Machine-learning estimates, not calculations

estimated HSE06 hybrid DFT run on zinc-blende GaAs (F-43m), Mg on Ga's site next to Re on Ga's site finished: E_b for Mg_Ga^{-} + Re_Ga^{2+} → (Mg_Ga-Re_Ga)^{+} (energy cost of separating the pair) = 0.55 eV